ML-r²SCAN gives Hf6BCl14 [Cmce] a valence-band density-of-states effective mass of 4.1 mₑ.
ML-r2SCAN+rVV10 predicts that Pna21 ZnCl2(110) on I41/amd Mo2N(001) has a minimum interfacial distance of 2.30 Å.
ML-r²SCAN predicts that LaGaPtSi2 [P4/nmm] has a bulk-to-shear modulus ratio of 2.18.
ML-r²SCAN predicts that La2NbO4 [Cm] has a 66 component of the elastic stiffness tensor in Voigt notation of 56.8 GPa.
ML-r²SCAN predicts that Ga3Ni2GeSbPb2 [P1] has a color coordinate L* of 84.1.
ML-r²SCAN predicts that MnZnAg2SbS2Cl5 [P-1] has a phonon free energy Fph(298 K) of -39 meV per atom.
ML-r2SCAN+U gives CrGdO4 [Cc] a magnetic ordering temperature in the mean-field approximation of 21.6 K.
ML-r2SCAN+rVV10 with HSE06 band edges gives CaMg2Bi2(0001) with a Nb2GaC(0001) overlayer (remark: this method failed a lab check) a hole Schottky barrier of 0.41 eV.